Surrogate-model predictions

Compound, Case, Functional, Migration barrier [eV]
monoclinic hafnia, "Fe_i diffusion, charge state 0", surrogate r²SCAN, 2.32